Machine-learning estimates, not calculations

A zirconium dopant on a hafnium site adjacent to a phosphorus dopant on an oxygen site in o-HfO2 (#29) was studied in ML-predicted HSE06 hybrid DFT, where its binding energy Eb for neutral defects (energy released on pairing) equals 0.04 eV.